Surrogate-model predictions

1. Hf$_{2}$S(0001)/Sm(0001): estimated r2SCAN+rVV10 work of separation 3.16 J m⁻²